Approximate values from a learned model for materials that may not exist (not first-principles results).

Calculations on a Cd antisite on the S site (Cd<sub>S</sub>) in ordered Zn<sub>0.4</sub>Cd<sub>0.6</sub>S (I-4m2, No. 119) with ML-DD-RSH-CAM (remark: further charges may be stable) yield a charge-state transition level (-1/0) referenced to the VBM of 3.10 eV.
With ML-HSE06 with spin-orbit coupling, we obtain for Na2CdSiSeS3 (Pc) an estimated band gap of 3.49 eV.